Within ML-DFT-r2SCAN, crystalline Sc₃TiC₄/a-Al₂O₃, with 2 O/nm² at the interface (remark: a learned potential made the glass; this method failed a lab check) is found to have an effective work function of 3.39 eV. Interstitial O in CsK2Au3Sb2 (R-3m) was studied in an ML model of the study of a defect (r2SCAN+rVV10, against HSE06's band edges) (remark: further charges may be stable), where its defect's formation energy in mid-gap, under the growth that favours it equals 1.19 eV. Within ML-DFT-r2SCAN, the gold–palladium anti-site defect pair in CdAg₇Pd₆Au₂ (No. 71) (charge: 0) is found to have an energy to exchange two nearby atoms of -0.05 eV. Within ML-DFT-r2SCAN, Sr₀.₇₂H₀.₂₈ glass (1.873 g/cm3) (remark: a learned potential made the glass) is found to have a static dielectric constant of 12.7. CaZn₂Te₂I₂ (No. 115) (carriers: both) was studied in ML-HSE06 with spin-orbit coupling where it matters, where its mean electron mass equals 0.29 m_e. Ir5Ga3 (Cmmm) was studied in ML-DFT-r2SCAN, where its energy of formation equals -0.27 eV/atom. TlAlO₃ (No. 62) was studied in ML-DFT-r2SCAN, where its electronic permittivity by r2SCAN equals 5.37. Nb₀.₄₇Zr₀.₂₄Si₀.₁₅Ta₀.₁₄O₂.₃₀₅ glass was studied in ML-r2SCAN with HSE06's shift (remark: a learned potential made the glass; this method failed a lab check), where its predicted Tauc gap equals 4.38 eV. P-3m1 MgCl2(0001) on Pnma Ca2Sn(100) was studied in ML-r2SCAN+rVV10 (remark: this method failed a lab check), where its work of separation equals 0.17 J/m². Cs₆AuH₂Br₃ (No. 8) was studied in ML-r2SCAN+rVV10, where its energy of formation equals -1.15 eV/atom. Within ML-r2SCAN+rVV10, the interface between Rh (001) and YVO₄ (110) (remark: this method failed a lab check) is found to have a work of separation of 1.26 J/m². Within ML-DFT-r2SCAN, AlInGa₂P₄ (01-12) (No. 160) (from the bulk band edges) is found to have an ionization energy of 5.42 eV. Within ML-DFT-r2SCAN, the nitrogen–hafnium anti-site defect pair in Hf₁₅N₁₆ (No. 229) (charge: 0) is found to have an energy to exchange two nearby atoms of 10.25 eV. TiPdGe₂ (No. 123) was studied in ML-DFT-r2SCAN, where its bulk modulus equals 138 GPa. Mo (100) with an InGaN₂ (100) [wurtzite (11-20)] overlayer was studied in ML-r2SCAN+rVV10 (remark: this method failed a lab check), where its work of separation equals 3.59 J/m². The (20-1) surface of LaAs (C2/m) was studied in ML-r2SCAN+rVV10, where its ionization energy equals 3.65 eV. Mo₄PdMnFe₂Pt₈ (No. 123) was studied in ML-DFT-r2SCAN, where its bulk modulus equals 245 GPa. Within ML-HSE06 + spin-orbit coupling, GaAs/AlAs0.4375Sb0.5625 on InP(001) (remark: this method failed a lab check) is found to have an electron barrier from the first layer into the second of 0.65 eV. Within ML-DFT-r2SCAN, crystalline Hf₃VSb₄/a-Al₂O₃ (remark: a learned potential made the glass) is found to have a unrelaxed work of separation of 1.10 J/m². Within ML-r2SCAN+rVV10, Cs₂Rb₉NaCu₆S₆ (No. 1) is found to have a hole mass of 4.8 m_e. Ta₃Ru/a-HfO₂, with 2 O/nm² at the interface was studied in ML-DFT-r2SCAN (remark: a learned potential made the glass), where its unrelaxed work of separation equals 3.41 J/m². amorphous Zr82Sc10Ta8 oxide was studied in ML-r2SCAN+rVV10 (remark: a learned potential made the glass), where its Young's modulus equals 137 GPa. Within an ML model of the study of adsorption in HSE06+D4 (starting from r2SCAN's structures), Ti₂NiSb₃ (112) (No. 115) is found to have an adsorption energy of CO by HSE06+D4 of -1.95 eV. A neutral O-site vacancy (VO) in Ba₃Ru₃O₁₁ (No. 201) (under oxygen-rich conditions) was studied in ML-DFT-r2SCAN, where its defect formation energy equals 1.55 eV.